crystal & space group & functional & conduction band spin splitting parameter αc [eV Å] \\
\hline
Cs2Y2SnS6 & C2/m & ML-r2SCAN with spin–orbit coupling & 0.000 \\
Li2SrMg(AsO4)2 & C2/c & ML-r2SCAN with spin–orbit coupling & 0.000 \\